Estimated by a model fitted to DFT

Q: What does ML-HSE06 give for a beryllium dopant on an indium site neighboring a gallium dopant on an indium site in bixbyite indium(III) oxide (remark: shallow levels aren't counted)?
A: The transition level above valence band (+1/0) is 0.96 eV.